Estimates, from a fitted model

Quick answer: InPd8 has a room-temperature ML-estimated elastic stiffness constant C12 of 170 GPa.